SiB4P3 (space group P-43m) | ML-DFT (r2SCAN) | elastic shear modulus 125 GPa
rhombohedral Mn3SbON3 (space group R3m) | ML-DFT (r2SCAN) | elastic shear modulus 28 GPa
Y6Zr3Sc9Al2Ge10 (space group C2/m) | ML-DFT (r2SCAN) | elastic shear modulus 58 GPa
cubic thulium strontium manganese oxide (TmSr3Mn4O12) (space group Im-3) | ML-r2SCAN+U | elastic shear modulus 110 GPa